Estimated by a model fitted to DFT

Within ML-predicted r²SCAN+rVV10, a film of YAg(110) on ZrB2(11-20) is found to have a work per unit area to separate the interface into two free surfaces of 3 J/m2.
P6/mmm YB2(10-11) on Fm-3m SrO(100) was studied in ML-predicted r²SCAN+rVV10 (remark: this method failed a lab check: work of separation), where its work per unit area to separate the interface into two free surfaces equals 0.8 J/m2.
a film of Pd4S(100) on InN(10-10) was studied in ML-predicted r²SCAN+rVV10 (remark: this method failed a lab check: work of separation), where its work per unit area to separate the interface into two free surfaces equals 2.4 J/m2.
Within ML-predicted r²SCAN+rVV10, a film of MgI2(01-11) on Mg2Sn(110) is found to have a work per unit area to separate the interface into two free surfaces of 0.3 J/m2.
a film of MnBi(10-10) on Nb3S4(10-10) was studied in ML-predicted r²SCAN+rVV10, where its work per unit area to separate the interface into two free surfaces equals 1.1 J/m2.
Ca(111)/LaScO3(010) was studied in ML-predicted r²SCAN+rVV10 (remark: this method failed a lab check: a work of adhesion's change between two substrates), where its reversible work per unit area to separate the interface into two free surfaces equals 1.8 J/m2.
a film of YbHg(110) on Cu2ZnSnS4(100) was studied in ML-predicted r²SCAN+rVV10 (remark: this method failed a lab check: work of separation), where its work per unit area to separate the interface into two free surfaces equals 2 J/m2.
a film of TbZn(110) on TaB2(10-11) was studied in ML-predicted r²SCAN+rVV10, where its work per unit area to separate the interface into two free surfaces equals 2.8 J/m2.
Ni(001)/Zr-ended CaZrO3(010) was studied in ML-predicted r²SCAN+rVV10 (remark: this method failed a lab check: a work of adhesion's change between two substrates), where its reversible work per unit area to separate the interface into two free surfaces equals 1.8 J/m2.
a film of WTe2(001) on cubic GaN(111)A was studied in ML-predicted r²SCAN+rVV10 (remark: this method failed a lab check: work of separation), where its work per unit area to separate the interface into two free surfaces equals 0.8 J/m2.
Within ML-predicted r²SCAN+rVV10, a film of Ti2AlC(0001) on Mo2C(010) is found to have a work per unit area to separate the interface into two free surfaces of 4.8 J/m2.
Fm-3m AgCl(100) on Pnma NaMgF3(010) was studied in ML-predicted r²SCAN+rVV10, where its work per unit area to separate the interface into two free surfaces equals 0.7 J/m2.